Estimates, from a fitted model

# ML-estimated formation enthalpy [eV per atom]; ML-estimated thermal conductivity κ [W m⁻¹ K⁻¹]
GeH2SO5 -1.41 3.1
GdAs2 -1.07 2.3
YbSc2 -0.06 6.2
CsAl3 -0.10 12
SnTaF7 -3.01 0.9
Hg2H3Br -0.06 1.1
TaI5 -0.47 0.69
Zr5Cu3 -0.14 13
GdIn3Fe3Os2 -0.12 8
Fe3Sn4 -0.02 5.5
CuSb2 -0.03 26
CdHCl (space group #129) -0.62 1.4
CeOs2 (space group P63/mmc) -0.26 8
Cs3InSb2 -0.54 0.60
TiGeO4 -2.60 5.0
BiLuO3 -2.52 1.7
HgH6SO7 -1.06 0.9
Mo3Al4 -0.26 12
chromium trihydride (CrH3) 0.09 17
Ag8SnTe6 -0.17 0.27
RbYbF4 -3.89 2.1
ZrTe2F12 (space group #43) -2.70 0.9
Ce2Cu6Te5Se3 -0.73 1.6
Sr3Te4 -1.60 1.0
B4.222N0.97S0.03 -0.45 70
NCo2Ge -0.11 10
Li3TlN2 -0.24 5.2
Zn8Si -0.04 45
HfZr -0.06 24
Ca2Zr5P8 -1.41 9
Mn2B2H4O9 -1.80 5.2
V5As3 -0.56 4.6